Learned estimates of DFT results for real and hypothetical materials:

Formula	Space group	System	Functional	Remark	Result
Al₄Sb₃As	P-43m	v_Al migration, ion charge: 3, path: the easiest	ML-r²SCAN+rVV10 on a learned potential's paths	-	barrier height for migration 1.6 eV
LaPt₂(100) (Fd-3m) contact on CsPbF₃(100) (Pm-3m)	-	-	ML-r²SCAN+rVV10 with HSE06 band edges	this method failed a lab check	n-type barrier height 0.9 eV
InAl₄P₅	Imm2	phosphorus self-interstitial (Pᵢ)	ML-r²SCAN with HSE06 band edges	further charges may be stable	transition level ε(−/0) measured from the VBM 1.4 eV
K₂B₂TeS₁₄	P2₁3	-	ML-r²SCAN+rVV10	-	modulus of rigidity 7 GPa
interface of PbSnO₃ with BaZrO₃, (001) orientation, at the in-plane lattice constant of BiAl₀.₅Lu₀.₅O₃	-	-	an ML model of a dielectric-dependent hybrid + SOC	this method failed a lab check	valence band offset Ev(PbSnO₃) − Ev(BaZrO₃) 0.8 eV
ScS(100) (Fm-3m) on NdS₂(100) (P2₁/c)	-	-	ML-r²SCAN+rVV10	this method failed a lab check	work of separation W_sep 0.9 J/m2
Sn in Ag at 400 K	-	-	ML-r²SCAN	-	ΔG_seg (bulk → GB) -0.2 eV
Ti₂VCuN	P4/mmm	(001)-oriented surface	ML-r²SCAN	-	workfunction 3.7 eV
amorphous 97SiO₂-3MgO (mol%)	-	-	an ML model of a learned potential	-	density (d) 2.2 g/cm³
Ba₃Cr₂O₆	R-3c	-	ML-r²SCAN+U	-	modulus of rigidity 55 GPa
BaAuZnGa₂	I-4m2	(116)-oriented surface	ML-r²SCAN	-	workfunction 3.2 eV
La₅Al₂Ge₅	C2/m	-	ML-r²SCAN	-	ħω_p 2.2 eV
interface of AlSb with In₀.₃₁₂₅Al₀.₆₈₇₅As, (001) orientation, at the in-plane lattice constant of InAs₀.₅P₀.₅	-	-	ML-HSE06 + SOC	this method failed a lab check	valence band offset Ev(AlSb) − Ev(In₀.₃₁₂₅Al₀.₆₈₇₅As) 0.6 eV
Sr₂AlGe₆	C2/m	-	ML-r²SCAN	-	predicted Eg 0.0 eV
amorphous 71.8SiO₂-17.6Al₂O₃-10.6ZnO (mol%)	-	-	ML-r²SCAN+rVV10	a learned potential made the glass	Young's modulus 78 GPa
BaO₂	I4/mmm	substitutional sulfur impurity at the oxygen site (S_O)	ML-DD-RSH-CAM	further charges may be stable	transition level ε(−/0) measured from the VBM 4.9 eV
TlPb₂InSe₄	Immm	-	ML-r²SCAN	-	E_f -0.6 eV per atom
PbTe(111) (Fm-3m)/ScTaO₄(010) (P2/c) stack	-	-	ML-r²SCAN+rVV10 with HSE06 band edges	-	valence band offset Ev(PbTe) − Ev(ScTaO₄) 3.8 eV
YSbSe₃	P2₁/m	substitutional tellurium impurity at the antimony site (Te_Sb)	ML-r²SCAN+rVV10 with HSE06 band edges	further charges may be stable	transition level ε(0/+) measured from the VBM 0.6 eV
C4H6O6Zn	P21/c	C vacancy	ML-r²SCAN+rVV10 with HSE06 band edges	further charges may be stable	transition level ε(−/0) measured from the VBM 3.3 eV
CaGe(PO₄)₂	C2/m	neutral missing germanium atom (v_Ge), Ge-rich	ML-r²SCAN	-	formation enthalpy 12.0 eV
SrMg₁₅O₁₆	Pmma	-	ML-HSE	-	predicted Eg 5.5 eV
GdOF	P4/nmm	O vacancy, in the growth that favours it most	ML-r²SCAN with HSE06 band edges	further charges may be stable	formation energy (EF = Eg/2) -1.1 eV
MgGa₂TiO₆	P-3m1	-	ML-r²SCAN	-	E_f -2.6 eV per atom